{"formula": "monoclinic Mg3PdZn", "sg": "C2/m, No. 12", "xc": "ML-DFT (r2SCAN)", "interband ε2 at 1.5 eV": 23.1}